Machine-learning estimates, not calculations

Si, C-Sc pair (CSi–ScSi)
functional: ML-HSE06
association energy for neutral pair from neutral constituents (energy cost of separating the pair): 0.91 eV

GaAs, As-vacancy pair (AsGa–VAs)
functional: surrogate HSE06
association energy for As_Ga^{•} + V_As^{•} ⇌ (As_Ga–V_As)^{••} (energy cost of separating the pair): 0.97 eV

fluorite CaF2, Mg-N pair (MgCa–NF)
functional: surrogate HSE06
association energy for EF = Ev + Eg/2 (energy cost of separating the pair): 0.44 eV

4H-SiC, Au-Zr pair (AuSi–ZrSi)
functional: surrogate HSE06
remark: shallow levels aren't counted
(0/-) CTL above the VBM: 0.78 eV

rhombohedral LaAlO3 (R-3c), Sc on La's site next to Y on Al's site
functional: ML-HSE06
association energy for neutral pair from neutral constituents (energy cost of separating the pair): 0.32 eV

ZnTe, B_i migration, q = +3
functional: surrogate HSE06
migration barrier: 1.04 eV

α-Al2O3, C-N pair (C_Al–N_i)
functional: ML-estimated HSE06
association energy for C_Al′′ + N_i′ ⇌ (C_Al–N_i)′′′ (energy cost of separating the pair): 2.04 eV

monoclinic ZrO2 (P21/c), Zn-Cl pair (Zn_Zr–Cl_i)
functional: ML-HSE06
association energy for Zn_Zr′′ + Cl_i^{•} ⇌ (Zn_Zr–Cl_i)′ (energy cost of separating the pair): 1.39 eV

InGaZnO4 (P2/m), La on Zn's site next to Sr on Ga's site, an ordered alloy
functional: ML-predicted HSE06
association energy for neutral pair from neutral constituents (energy cost of separating the pair): 2.7 eV

Si3N4 (P63/m), C migration by the interstitial mechanism, β-phase, charge -2
functional: ML-estimated r2SCAN
migration barrier: 0.97 eV

AlAs, F-Mn pair (F_As–Mn_i)
functional: ML-estimated HSE06
association energy for n-type limit, EF = Ec (energy cost of separating the pair): 1.47 eV

zinc-blende CdTe (F-43m), Al on Cd's site next to F on Te's site
functional: surrogate HSE06
association energy for neutral pair from neutral constituents (energy cost of separating the pair): 0.72 eV

zinc-blende BAs, migration of the Ag_B–V_B pair, q = +1
functional: ML-estimated HSE06
migration barrier: 3.49 eV

C (Fd-3m), Si-Ni pair (Si_C–Ni_i)
functional: ML-HSE06
remark: shallow levels aren't counted
(0/-) CTL above the VBM: 4.36 eV

monoclinic HfO2 (P21/c), Sc on Hf's site next to interstitial Fe
functional: surrogate HSE06
association energy for Sc_Hf′ + Fe_i^{••••} ⇌ (Sc_Hf–Fe_i)^{•••} (energy cost of separating the pair): 1.48 eV

quartz (SiO2) (P3221), C-P pair (CSi–PO)
functional: ML-estimated HSE06
remark: shallow levels aren't counted
(+/0) CTL below the CBM: 4.13 eV

Ge, H-Mn pair (H_i–Mn_i)
functional: ML-HSE06
remark: shallow levels aren't counted
(+/0) CTL above the VBM: 0.28 eV

ordered Hf0.5Zr0.5O2 (Pc), B-Y pair (BZr–YZr), ordered arrangement of the alloy atoms
functional: estimated HSE06
remark: shallow levels aren't counted
(0/2-) CTL below the CBM: 4.17 eV

ZnO, Co_i migration, q = +1
functional: ML-estimated r2SCAN
migration barrier: 0.75 eV

rock-salt ZrN, migration of the Ga_Zr–V_Zr pair
functional: surrogate r2SCAN
migration barrier: 3.23 eV

HfSiO4 (I41/amd), C-Fe pair (C_O–Fe_i)
functional: surrogate HSE06
association energy for C_O′′ + Fe_i^{•} ⇌ (C_O–Fe_i)′ (energy cost of separating the pair): 2.26 eV

monoclinic Ga2O3, Sn-Te pair (SnGa–TeO)
functional: ML-predicted HSE06
association energy for Sn_Ga^{•} + Te_O^{••} ⇌ (Sn_Ga–Te_O)^{•••} (energy cost of separating the pair): -0.98 eV

hexagonal La2O3 (P-3m1), F-Sr pair (FO–SrLa)
functional: ML-estimated HSE06
remark: shallow levels aren't counted
(0/2-) CTL above the VBM: 5.11 eV

AlN, Fe-Mo pair (FeAl–MoAl)
functional: estimated HSE06
remark: shallow levels aren't counted
(+/0) CTL above the VBM: 2.77 eV